{"compound": "trigonal Ca₃P₂(011̄2) surface", "space_group": "No. 164", "system": "from the bulk band edges", "method": "ML-hybrid DFT (HSE06)", "ionization potential [eV]": 3.90}
{"compound": "triclinic K₂Cd₃(SeO₃)₄(1 1̄ 3) surface", "space_group": "No. 2", "system": "from the bulk band edges", "method": "ML-hybrid DFT (HSE06)", "ionization potential [eV]": 7.01}
{"compound": "orthorhombic Ca₃MgGeN₄(0 1 1) surface", "space_group": "No. 52", "system": "from the bulk band edges", "method": "ML-hybrid DFT (HSE06)", "ionization potential [eV]": 3.52}
{"compound": "trigonal Y₃Sc₃Si₄H₄O₁₈(101̄0) surface", "space_group": "No. 147", "system": "from the bulk band edges", "method": "ML-hybrid DFT (HSE06)", "ionization potential [eV]": 7.82}